ML-r2SCAN+rVV10 predicts that the Ca(001)/NaCl(110) (rock salt structure) interface has an interfacial separation of 2.48 angstrom.
ML-r2SCAN+rVV10 gives CoAl(110) on Re-ended ReB2(0001) (rhenium diboride structure) an interfacial separation of 2.16 angstrom.
ML-r2SCAN+rVV10 gives TiN(001) on Ta2O5(100) (B-type pentoxide structure) an interfacial separation of 2.08 angstrom.
ML-r2SCAN+rVV10 gives Os(0001) on YVO4(110) (zircon structure) an interfacial separation of 1.87 angstrom.
ML-r2SCAN+rVV10 predicts that the RuAl(110)/TiC(110) (rock salt structure) interface has an interfacial separation of 1.57 angstrom.
ML-r2SCAN+rVV10 gives the Pt3Sn(111)/ZnF2(110) (rutile structure) interface an interfacial separation of 2.19 angstrom.
ML-r2SCAN+rVV10 predicts that the CoAl(110)/SnO(001) (litharge structure) interface has an interfacial separation of 2.29 angstrom.
ML-r2SCAN+rVV10 predicts that the Pd(111)/BaSO4(001) (baryte structure) interface has an interfacial separation of 2.24 angstrom.
ML-r2SCAN+rVV10 predicts that Pt(001) on MoSi2(001) (molybdenum disilicide structure) has an interfacial separation of 1.64 angstrom.
ML-r2SCAN+rVV10 gives the CuPd(110)/Sn-ended SrSnO3(010) (orthorhombic perovskite structure) interface an interfacial separation of 1.91 angstrom.
ML-r2SCAN+rVV10 gives Cd(0001) on TiB(101) (FeB structure) an interfacial separation of 1.91 angstrom.
ML-r2SCAN+rVV10 gives the Al3Sc(111)/SnO2(110) (rutile structure) interface an interfacial separation of 1.31 angstrom.
ML-r2SCAN+rVV10 gives the Na(110)/KBr(110) (rock salt structure) interface an interfacial separation of 2.92 angstrom.
ML-r2SCAN+rVV10 predicts that the K(110)/SnO2(100) (rutile structure) interface has an interfacial separation of 1.54 angstrom.
ML-r2SCAN+rVV10 gives the Ag(001)/BN(0001) (layered boron nitride structure) interface an interfacial separation of 3.22 angstrom.
ML-r2SCAN+rVV10 predicts that Cd(0001) on BaO-ended BaZrO3(001) (cubic perovskite structure) has an interfacial separation of 3.03 angstrom.